Estimates for ideal, clean interfaces

Crystal; Functional; Remark; Result
trigonal Ag2F(10-10) on an orthorhombic Sr3P4(100) substrate; ML-predicted r²SCAN+rVV10; this method failed a lab check: work of separation; work of interfacial separation 2.08 J m-2
cubic RbBr(110) on a chalcopyrite CuBS2(101) substrate; ML-predicted r²SCAN+rVV10; -; work of interfacial separation 0.46 J m-2
Ce(111) on a CdF2(110) substrate; ML-predicted r²SCAN+rVV10; this method failed a lab check: a work of adhesion's change between two substrates; work of separation (WoS) 3 J m-2
cubic PbTe(111) on a rhombohedral Sr3P2O8(0001) substrate; ML-predicted r²SCAN+rVV10; -; work of interfacial separation 0.41 J m-2
t-ZrO2(001) on a tetragonal CuInSe2(101) substrate; ML-predicted r²SCAN+rVV10; -; work of interfacial separation 0.53 J m-2
rhombohedral MoS2(0001) on a cubic InP(110) substrate; ML-predicted r²SCAN+rVV10; -; work of interfacial separation 0.26 J m-2
monoclinic TaSb2(10-1) on a body-centered cubic Nb(110) substrate; ML-predicted r²SCAN+rVV10; -; work of interfacial separation 2.38 J m-2
cubic LaSn3(111) on an orthorhombic LaYO3(110) substrate; ML-predicted r²SCAN+rVV10; this method failed a lab check: work of separation; work of interfacial separation 0.95 J m-2